Estimates from a network trained on simulations

ML-r²SCAN run on orthorhombic YTaO4 in Pnc2, orthorhombic (remark: without LO-TO splitting) finished: top zone-centre optical mode = 833 cm⁻¹
ML-r²SCAN run on cubic RaSrCaSeO6 in F-43m, cubic (remark: without LO-TO splitting) finished: top zone-centre optical mode = 738 cm⁻¹
ML-r²SCAN run on In4Ga6Ni5O20 in P4122 (remark: without LO-TO splitting) finished: top zone-centre optical mode = 705 cm⁻¹
ML-r²SCAN+rVV10 run on trigonal BaSr2Sb2 in P-3m1, trigonal (remark: without LO-TO splitting) finished: top zone-centre optical mode = 134 cm⁻¹